Estimated by a model fitted to DFT

| Crystal | Space group | System | Method | Migration barrier [eV] |
|---|---|---|---|---|
| Mo | Im-3m | C migration by the vacancy mechanism, bcc, on Mo's site, paired with a vacancy of Mo | estimated DFT (r2SCAN) | 1.49 |